ML-r2SCAN predicts that a neutral N-site vacancy (V_N) in trigonal AuCr₆N₄ (#164) (N-rich) has an E_f of 1.83 eV.

ML-r2SCAN gives a neutral Co-site vacancy (V_Co) in monoclinic CoAl₂Si (#12) (Co-rich) an E_f of 1.94 eV.

ML-r2SCAN+rVV10 gives a neutral Cu vacancy in YBeZnCuTe4 (Cmcm) (Cu-rich) an E_f of 0.12 eV.

ML-r2SCAN predicts that a neutral Cu-site vacancy (V_Cu) in tetragonal CsCuO (#136) (Cu-rich) has an E_f of 1.14 eV.